Surrogate-model predictions

We ran ML-predicted hybrid DFT (HSE06) on the C_i-V_Ga complex in β-Ga2O3 [No. 12] (remark: shallow levels aren't counted) and found that its (0/1-) CTL above the VBM is 2.1 eV.
We ran ML-hybrid DFT (HSE06) on the Sn_Al-B_Al complex in wurtzite AlN [No. 186] (remark: shallow levels aren't counted) and found that its (2+/1+) CTL above the VBM is 0 eV.
We ran ML-estimated hybrid DFT (HSE06) on the Fe_i-C_i complex in 4H-SiC (remark: shallow levels aren't counted) and found that its (1+/0) CTL above the VBM is 1.77 eV.
When interstitial Be next to interstitial O in HfO2 [Pca21] is calculated with ML-estimated hybrid DFT (HSE06) (remark: shallow levels aren't counted), the (3+/2+) CTL above the VBM is 0.39 eV.
When the Li_Al-Li_Al complex in corundum (Al2O3) is calculated with ML-predicted hybrid DFT (HSE06) (remark: shallow levels aren't counted), the (3-/4-) CTL above the VBM is 3.07 eV.
When the Na_i-Ba_Zr complex in m-ZrO2 is calculated with ML-hybrid DFT (HSE06) (remark: shallow levels aren't counted), the (1+/1-) CTL above the VBM is 1.45 eV.
We ran surrogate hybrid DFT (HSE06) on the In_Ge-Hf_Ge complex in hexagonal GeO2 (remark: shallow levels aren't counted) and found that its (0/1-) CTL above the VBM is 1.56 eV.
When the V_N-Ag_B complex in h-BN [No. 194] is calculated with ML-predicted hybrid DFT (HSE06) (remark: shallow levels aren't counted), the (1+/0) CTL above the VBM is 0.8 eV.
We ran ML-predicted hybrid DFT (HSE06) on the Te_O-N_O complex in monoclinic ordered Hf0.5Zr0.5O2 [No. 7] (atomically ordered alloy) (remark: shallow levels aren't counted) and found that its (1+/1-) CTL above the VBM is 2.66 eV.